Machine-learning estimates, not calculations

Task: estimate the estimated HSE06 result for an iron–boron defect pair (Fe(i)–B(Ga)) in hexagonal GaN (remark: shallow levels aren't counted).
Answer: charge-state transition level (0/+) referenced to the VBM 2.72 eV

Q: What does ML-estimated HSE06 give for a sodium–magnesium defect pair (Na(i)–Mg(Zr)) in monoclinic O2Zr (remark: shallow levels aren't counted)?
A: The charge-state transition level (-/+) referenced to the VBM is 1.09 eV.

Task: estimate the ML-estimated HSE06 result for a chromium–magnesium defect pair (Cr(i)–Mg(Hf)) in monoclinic HfO2 (remark: shallow levels aren't counted).
Answer: charge-state transition level (0/+) referenced to the VBM 2.79 eV

Q: What does surrogate HSE06 give for a nitrogen–tantalum defect pair (N(i)–Ta(Al)) in corundum (Al2O3) (remark: shallow levels aren't counted)?
A: The charge-state transition level (3+/4+) referenced to the VBM is 0.63 eV.

Q: What does ML-predicted HSE06 give for a vacancy–selenium defect pair (V(Si)–Se(Si)) in 3C-CSi [F-43m] (remark: shallow levels aren't counted)?
A: The charge-state transition level (0/+) referenced to the VBM is 1.55 eV.

Q: What does ML-predicted HSE06 give for Be on Zr's site next to Sr on Zr's site in HfZrO4 [Pc] (an ordered alloy) (remark: shallow levels aren't counted)?
A: The charge-state transition level (-/0) referenced to the VBM is 1.35 eV.

Q: What does ML-estimated HSE06 give for a vacancy–hafnium defect pair (V(Si)–Hf(Si)) in beta-N4Si3 (remark: shallow levels aren't counted)?
A: The charge-state transition level (4-/3-) referenced to the VBM is 3.27 eV.

Task: estimate the surrogate HSE06 result for an iron–palladium defect pair (Fe(i)–Pd(Si)) in c-Si (remark: shallow levels aren't counted).
Answer: charge-state transition level (0/+) referenced to the VBM 0.46 eV

Q: What does estimated HSE06 give for a sulfur–carbon defect pair (S(O)–C(Ge)) in alpha-quartz GeO2 (remark: shallow levels aren't counted)?
A: The charge-state transition level (+/2+) referenced to the VBM is 1.74 eV.